Neural-network predictions for possibly hypothetical materials:

When rutile-type TiO₂(101) covered by AgMg(110) is calculated with ML-r²SCAN+rVV10, the interfacial distance is 1.6 Å.
We ran ML-r2SCAN on scheelite-type SrZnF₄ and found that its largest gap in the vibrational density of states (VDOS) is 43 cm-1.
We ran ML-r²SCAN+rVV10 on Fd-3m La2Zr2O7(110) on Fm-3m Pt(100) and found that its minimum distance across the interface d_min is 2.0 Å.
We ran ML-r²SCAN with HSE06's shift on amorphous 54.8Al2O3–31.7MgO–9.5ZrO2–4Ga2O3 (mol%) (remark: a learned potential made the glass; this method failed a lab check) and found that its index of refraction at 633 nm is 1.71.
When a Cl atom occupying an O lattice site in K₃AuO₂ in C2/c, no. 15 is calculated with ML-HSE06 (remark: further charges may be stable), the charge-state transition level (0/-) under the CBM is 0.9 eV.
We ran ML-r2SCAN on Y₆Rh₂Zn in Immm, no. 71 and found that its ρ × λ (best axis) is 30 ×10⁻¹⁶ Ω m².
When Ba₄Se₂BrCl₃ in P3̄m1, no. 164 is calculated with ML-r²SCAN+rVV10, the net magnetization is 0.00 μB/atom.
When Li4Y3InF16 in P-4 is calculated with ML-r2SCAN, the atomic volume is 12 Å³ per atom.
We ran ML-HSE06 on Fe₂O₂(OH) in P1, no. 1 and found that its energetic preference for ferromagnetism over the lowest-lying alternative ordering is -127 meV per magnetic atom.
When Cs2K3Ag4Cl13 in Imm2 is calculated with ML-r²SCAN+rVV10, the percentage of solar radiation absorbed by an opaque slab is 67 %.
When zinc sodium tin indium oxide glass (Zn₀.₃₄Na₀.₃Sn₀.₂₆In₀.₁O₁.₁₆) is calculated with ML-r²SCAN+rVV10 (remark: a learned potential made the glass), the mean cation coordination number is 5.0.
We ran ML-r2SCAN on ScIr₆Al₅ in Immm, no. 71 and found that its reflectance at 450 nm is 41 %.